Estimates, from a fitted model

# ML-estimated energy gap [eV]; ML-estimated room-temperature thermal conductivity [W m⁻¹ K⁻¹]; ML-estimated energy of formation [eV/atom]
Pr3Si2S7.9O0.1Br [C2/c], 2.98 0.90 -1.8
Sb4O7, 3.34 3.60 -1.5
K4Ti3O9, 3.74 2.24 -2.8
K0.784Cu0.016Fe1.6Se2, 0.55 1.81 -0.72
Ge6In32S21, 1.16 0.97 -0.48
Cs2Ba3(V2O7)2 [P212121], 3.11 1.23 -2.8
Cd6N7, 0.94 6.0 0.37
Ag2MgSi3S8, 3.16 0.84 -0.8
ZnCd0.9Mn0.1C4S4N4, 3.68 2.23 0.04
Cu2.76Zn0.24InS4 [F-43m], 1.27 3.24 -0.50
La2ScTaS7, 1.36 0.81 -2.0
CsZr0.7W1.3O6, 3.60 1.63 -2.7
BaAsNO2 [I4/mcm], 3.71 2.38 -1.7
NaLaS1.9Ti0.1, 2.08 1.49 -2.1
Ba5CdGa5.64In0.36Se15, 2.50 0.61 -1.4
PbN2V2O11, 2.53 1.22 -1.2